crystal & functional & interfacial energy [J/m²] \\
\hline
Y5Si3/Ga2AsSb(110) & ML-DFT (r2SCAN) & -0.81 \\
Er3Si5/Ga2AsSb(001) & ML-DFT (r2SCAN) & 0.17 \\
K/β-Ga2O3(-201) & ML-DFT (r2SCAN) & -1.27 \\
RhSi on GaN(000-1) & ML-DFT (r2SCAN) & 1.53 \\
Pd2Ga/c-BN(001) & ML-DFT (r2SCAN) & 4.94 \\
Cr3Ge/AlSb(110) & ML-DFT (r2SCAN) & 1.68 \\
ScPd3/ZnO(000-1) & ML-DFT (r2SCAN) & -1.15 \\
Mo3Si/CdTe(001) & ML-DFT (r2SCAN) & 1.64 \\
LaZn/InP(110) & ML-DFT (r2SCAN) & -1.90 \\
AgZn/CdSe(10-10) & ML-DFT (r2SCAN) & 0.46 \\
Ta/BeTe(110) & ML-DFT (r2SCAN) & 0.92 \\
LaH2/AlN(000-1) & ML-DFT (r2SCAN) & 1.43 \\
VNi3/ZnO(0001) & ML-DFT (r2SCAN) & 0.86 \\
VRh/InAlAs2(110) & ML-DFT (r2SCAN) & 0.46 \\
NbNi3 on Si(111), with segregated Hf & ML-DFT (r2SCAN) & -0.22 \\
MoB/AlGaAs2(110) & ML-DFT (r2SCAN) & 1.82 \\
Er/Ga2AsSb(110) & ML-DFT (r2SCAN) & -3.09 \\
Ta5Sb4/ZnO(10-10) & ML-DFT (r2SCAN) & 0.06 \\
PdCu3/Ge(110) & ML-DFT (r2SCAN) & 0.48 \\
PdGe/CdS(000-1) & ML-DFT (r2SCAN) & 0.88 \\
TiSi2/GaN(10-10) & ML-DFT (r2SCAN) & 1.19 \\
CuSe2/c-BN(001) & ML-DFT (r2SCAN) & 4.00 \\
Sc/AlP(001) & ML-DFT (r2SCAN) & -1.75 \\
Y2Au/ZnO(0001) & ML-DFT (r2SCAN) & -5.98 \\
LaIr2/InP(110) & ML-DFT (r2SCAN) & 0.00 \\
Zr5Ge3/Si(001) & ML-DFT (r2SCAN) & 0.55 \\
Ru2Si on InAlP2(110) & ML-DFT (r2SCAN) & 0.71 \\
NiAs2 on AlSb(001) & ML-DFT (r2SCAN) & 0.79 \\
Ni3Sn4/InAs(001) & ML-DFT (r2SCAN) & 0.83 \\
HfPd3/c-BN(110) & ML-DFT (r2SCAN) & 3.90 \\
NbPt2/InAlP2(001) & ML-DFT (r2SCAN) & 0.76 \\
YZn/CdTe(110) & ML-DFT (r2SCAN) & -0.85 \\